## AlSn2Ca2(100) in C2/c
an ML model of the study of adsorption in HSE06 (starting from r2SCAN's structures) results
adsorption energy E_ads of S at the HSE06 level: -1.84 eV

## CaZrO3(001)/Cd(0001) interface
ML-r2SCAN+rVV10 results
remark: this method failed a lab check
interfacial work of separation: 0.62 J m⁻²

## Fe3Ti2As2 in R3m
ML-r2SCAN results
remark: without LO-TO splitting
maximum zone-center phonon frequency (no LO-TO splitting): 332 cm⁻¹

## FeTl2O3 in Pnna
ML-HSE06 results
estimated band-gap energy: 2.05 eV

## CdAg2SiSe2O2 in C2/c
ML-HSE06 results
estimated band-gap energy: 1.44 eV

## Ca4Sb2O9 in P-3c1
ML-r2SCAN results
total (electronic + ionic) dielectric constant: 10.4

## Co2Rb6Si3As10 in C2
ML-evGW0 results
estimated band-gap energy: 1.56 eV

## Li4O3 in C2/m
ML-r2SCAN results
electronic part of the relative permittivity (ε_el): 2.76

## Al0.25Ga0.75As0.875Sb0.125/Ga0.25In0.75P heterojunction on a (001) InP substrate
ML-HSE06+SOC results
remark: this method failed a lab check
conduction-band edge of In0.75Ga0.25P above that of Al0.25Ga0.75As0.875Sb0.125: -0.07 eV

## ReCa on top of a-Al2O3
ML-r2SCAN results
remark: a learned potential made the glass
unrelaxed W_sep: 2.37 J m⁻²

## Nb2O3 in P4/mbm
ML-r2SCAN results
heat of formation: -2.44 eV per atom

## Cu2Os3RuB3 in Amm2
ML-r2SCAN results
shear modulus G: 141 GPa

## ZrSiO4(100)/cubic HfO2(111), lattice match 2
ML-r2SCAN+rVV10 with HSE06 band edges results
valence-band edge of ZrSiO4 above that of HfO2: -0.86 eV

## a-Ta0.78Mg0.22O2.17
ML-r2SCAN+rVV10 results
remark: a learned potential made the glass
Young's modulus E: 98 GPa

## Al7W17Ti8 in P-62m
ML-r2SCAN results
shear modulus G: 87 GPa

## Sr7NiTe8Ir8O48 in P-1
ML-r2SCAN+rVV10 results
effective mass of electrons: 10.9 m_0

## NdLaLi6Te6(01-12) in R-3, from the bulk band edges
ML-r2SCAN+rVV10 results
remark: 4f levels left out
ionization potential (IP): 5.15 eV

## TaS2–1L BiOI interface
ML-r2SCAN+rVV10 with HSE06 band edges results
remark: this method failed a lab check
n-type SBH: 1.22 eV

## BiSrSe2F(112) in P4/nmm
ML-r2SCAN+rVV10 results
surface formation energy: 0.54 J m⁻²

## Sn on GaN(10-10)
ML-r2SCAN results
interface energy: 1.30 J m⁻²

## Al2Pd9Y in P4/mbm
ML-r2SCAN results
heat of formation: -0.70 eV per atom

## β-Ga1.5Al0.5O3/β-In0.25Al0.75GaO3 heterojunction on a (010) β-Al0.25Ga1.75O3 substrate
an ML model of a dielectric-dependent hybrid+SOC results
remark: this method failed a lab check
valence-band edge of β-Al0.5Ga1.5O3 above that of β-Al0.75In0.25GaO3: 0.04 eV

## AuSiAs in P-3m1
ML-r2SCAN+rVV10 results
heat of formation: -0.01 eV per atom

## Ca4RhHf6 in I4/mmm
ML-r2SCAN, quasi-harmonic to first order results
mean linear thermal expansion coefficient at 300 K from r2SCAN: 10.6 ppm/K

## YVO4(100)/Ir(111) interface
ML-r2SCAN+rVV10 with HSE06 band edges results
n-type SBH: 0.74 eV

## Sc2BaTe4 in P2/m, interchange of one Sc atom and one Ba atom, charge: 0
ML-r2SCAN+rVV10 results
antisite pair formation energy (nearby sites): 2.13 eV

## Zn6Ca2Ge3(10-10) in P-62m
ML-r2SCAN results
work function Φ: 3.28 eV

## RhFeMnSi in P42/mmc
ML-PBEsol results
bulk resistivity at room temperature: 51 μΩ cm

## InScB in R-3m
ML-r2SCAN results
estimated band-gap energy: 0.00 eV

## amorphous Bi34Ge25Al24B17 oxide
ML-r2SCAN with HSE06's shift results
remark: a learned potential made the glass; this method failed a lab check
estimated E_Tauc: 4.13 eV

## GaAs0.5625P0.4375/GaP on GaAs0.375P0.625(110)
ML-HSE06+SOC results
remark: this method failed a lab check
conduction-band edge of GaP above that of GaAs0.5625P0.4375: -0.04 eV

## Hf4InN2Te in P-6m2
ML-r2SCAN results
estimated band-gap energy: 0.00 eV